Within ML-r2SCAN meta-GGA, As2 Ba2 O7 (C2/c, no. 15) is found to have a highest lattice vibrational frequency of 920 cm⁻¹.

Sb2C4S7O7 (C2) was studied in ML-r2SCAN+rVV10, where its highest lattice vibrational frequency equals 1679 cm⁻¹.

Within ML-r2SCAN meta-GGA, Ba4PuO6 (R-3c) is found to have a highest lattice vibrational frequency of 509 cm⁻¹.

ZrCuGeBiO6 (P1) was studied in ML-r2SCAN meta-GGA, where its highest lattice vibrational frequency equals 793 cm⁻¹.